Machine-learning estimates for possibly hypothetical materials.

tetragonal WGaSr3O7 (I4mm, no. 107) / ML-GW (G0W0 from r2SCAN) / predicted band gap 1.47 eV
orthorhombic La2MgO4 (Cmce, no. 64) / ML-HSE / predicted band gap 4.37 eV
Sn4H8N10O4 (P21/c) / ML-HSE / predicted band gap 3.29 eV
Cd2AlTaO6 (P21/c) / ML-HSE / predicted band gap 4.29 eV
triclinic C10H18Cu3N4O16P4 (P-1, no. 2) / ML-HSE / predicted band gap 3.86 eV
trigonal GaZnPS (P3m1, no. 156) / ML-DD-r2SCANH with spin-orbit coupling / predicted band gap 2.90 eV
rhombohedral IrKS2 (R-3m, no. 166) / ML-G0W0 with spin-orbit coupling / predicted band gap 2.19 eV
Hf4TiC5 (I4/m) / ML-HSE / predicted band gap 0.00 eV
monoclinic Y4PNTe2 (P2/m, no. 10) / ML-HSE / predicted band gap 0.00 eV
Ba3SrSnGe3O12 (P321) / ML-DD-r2SCANH with spin-orbit coupling / predicted band gap 6.35 eV
monoclinic Na2HfGeHg6 (P21/c, no. 14) / ML-HSE / predicted band gap 0.00 eV
C10H12N2O6SCu (C2/c) / ML-HSE / predicted band gap 3.73 eV
Li2SrTiO4 (I-4m2) / ML-HSE / predicted band gap 4.14 eV
triclinic Fe4La4BN11 (P1, no. 1) / ML-HSE / predicted band gap 0.56 eV
monoclinic Nb2USe6 (C2/m, no. 12) / ML-HSE / predicted band gap 0.00 eV
monoclinic V2Nb4CrSiS20 (Pm, no. 6) / ML-HSE / predicted band gap 0.15 eV